Please note that all values here are machine-learned estimates of the indicated method's results, not actual calculations or measurements. Some random noise has been added.

System: HfN (rock salt) on Si(110) with an interstitial vanadium atom at the interface (remark: an idealized interface); functional: ML-estimated r2SCAN; energy of segregation (dopant at the optimal interface site minus dopant in the semiconductor): -2.7 eV.
The ML-estimated HSE06 result for the total binding energy (energy released on assembling the neutral cluster from isolated neutral defects) of the vacancy-dopant cluster In4V in germanium is 4.23 eV.
The ML-estimated HSE06 value of the pair dissociation energy (energy needed to split the neutral pair into isolated neutral defects) for Na on the Si sublattice in the first coordination shell of an extra Ni atom between lattice sites in SiGe, ordered as zinc blende (the real alloy is random) is 1.90 eV.
As for wolframite-type MgWO4(010) coated with Co(0001), with Cr at 0.46 monolayer coverage at the boundary (remark: this method failed a lab check: a work of adhesion's change between two substrates), the relaxed adhesion energy (work per area to split the interface, minimized over which surface keeps the impurity) with ML-estimated r2SCAN+rVV10 comes out at 2.03 J/m2.
[ML-estimated r2SCAN] The interfacial segregation energy for the Al interstitial at an interface site in the V5Si3/Ge(001) stack (remark: an idealized interface) is -2.57 eV.
For reference, the ML-estimated HSE06 neutral-pair binding energy for bulk 2H-WS2 containing the Hf interstitial and O substituting for S as nearest neighbours is 0.9 eV.
Based on ML-estimated HSE06, the pair dissociation energy (energy needed to split the neutral pair into isolated neutral defects) for the defect formed when a single O vacancy captures interstitial Mo in Sc2O3 is estimated at 1.29 eV.
If you need the segregation energy per dopant atom for PdSn3 on SiGe(001) with a single Pd interstitial at the interface (remark: an idealized interface), ML-estimated r2SCAN gives -1.9 eV.
Modelling one Ni atom in an interstitial position added to the vacancy-dopant cluster N4V in Si with ML-estimated HSE06, one finds that the attachment energy (one extra neutral interstitial joining a neutral cluster, positive if bound) is about 0.61 eV.
